Surrogate-model predictions

formula & method & remark & result \\
\hline
film of β-Co(110) on ZrSi$_{2}$(010) & ML-predicted r2SCAN+rVV10 & - & interface separation energy 4.9 J m⁻² \\
Ag(001) on CaSnO3(001) (orthorhombic perovskite structure) & ML-predicted r2SCAN+rVV10 & this method failed a lab check: a work of adhesion's change between two substrates & work of interfacial separation per unit area 1.04 J m⁻² \\
film of TiGe$_{2}$(010) on CuAlTe$_{2}$(001) & ML-predicted r2SCAN+rVV10 & this method failed a lab check: work of separation & interface separation energy 1 J m⁻² \\
interface between Ir(001) and Ti-terminated CaTiO$_{3}$(010) & ML-predicted r2SCAN+rVV10 & this method failed a lab check: a work of adhesion's change between two substrates & work of interfacial separation per unit area 2.13 J m⁻² \\
film of MnGa(001) on TmTl(100) & ML-predicted r2SCAN+rVV10 & - & interface separation energy 2.79 J m⁻² \\
film of tetragonal MoO$_{2}$(100) on As$_{2}$O$_{5}$(101) & ML-predicted r2SCAN+rVV10 & this method failed a lab check: work of separation & interface separation energy 1.09 J m⁻² \\
film of V(110) on Pt$_{2}$Ge(10-11) & ML-predicted r2SCAN+rVV10 & - & interface separation energy 4.85 J m⁻² \\
Fm-3m Ag(111) on Pm-3m NiAl(111) & ML-predicted r2SCAN+rVV10 & - & interface separation energy 2.44 J m⁻² \\
R-3m Bi2Se3(0001) on C2/m AlNbO4(001) & ML-predicted r2SCAN+rVV10 & - & interface separation energy 0.22 J m⁻² \\
Fm-3m Au(110) on R-3 MgPdF6(01-12) & ML-predicted r2SCAN+rVV10 & this method failed a lab check: work of separation & interface separation energy 0.97 J m⁻² \\
film of RbSmSe$_{2}$(0001) on BeO(10-10) & ML-predicted r2SCAN+rVV10 & - & interface separation energy 0.26 J m⁻² \\
film of Co$_{2}$MnSi(110) on GeSe(001) & ML-predicted r2SCAN+rVV10 & this method failed a lab check: work of separation & interface separation energy 1.67 J m⁻² \\
I4/mmm In(101) on Pnma Ni2Ge(101) & ML-predicted r2SCAN+rVV10 & - & interface separation energy 2.13 J m⁻² \\
film of Rh$_{2}$P(110) on ZrRu(111) & ML-predicted r2SCAN+rVV10 & - & interface separation energy 3.98 J m⁻² \\
Fm-3m SnTe(100) on Pm-3m BaSnO3(110) & ML-predicted r2SCAN+rVV10 & - & interface separation energy 0.94 J m⁻² \\
film of LaS(100) on Hf$_{5}$Te$_{4}$(110) & ML-predicted r2SCAN+rVV10 & - & interface separation energy 0.89 J m⁻² \\
film of cubic CdSe(100) on MgO(100) & ML-predicted r2SCAN+rVV10 & - & interface separation energy 0.6 J m⁻² \\
Hf(0001) on NaF(001) (rock salt structure) & ML-predicted r2SCAN+rVV10 & this method failed a lab check: a work of adhesion's change between two substrates & work of interfacial separation per unit area 0.57 J m⁻² \\
film of TiB(001) on CsICl$_{2}$(11-20) & ML-predicted r2SCAN+rVV10 & this method failed a lab check: work of separation & interface separation energy 2.03 J m⁻² \\
interface between Ni(111) and rutile-type TiO$_{2}$(100) & ML-predicted r2SCAN+rVV10 & this method failed a lab check: a work of adhesion's change between two substrates & work of interfacial separation per unit area 1.05 J m⁻² \\
film of BeSiN$_{2}$(010) on ScTaO$_{4}$(010) & ML-predicted r2SCAN+rVV10 & - & interface separation energy 2.58 J m⁻² \\
film of tetragonal GeO$_{2}$(100) on SiO$_{2}$(110) (I-42d) & ML-predicted r2SCAN+rVV10 & - & interface separation energy 1.3 J m⁻² \\
film of Ga(100) on FePt(001) & ML-predicted r2SCAN+rVV10 & - & interface separation energy 3.85 J m⁻² \\
I4/mmm In(001) on P63/mcm Y5Ge3(10-10) & ML-predicted r2SCAN+rVV10 & - & interface separation energy 2.04 J m⁻² \\